Crystal; Symmetry; Method; Long-wavelength refractive index
monoclinic Cl2CoGeO4; No. 7; ML-r2SCAN+U shifted to the HSE06 gap; 1.8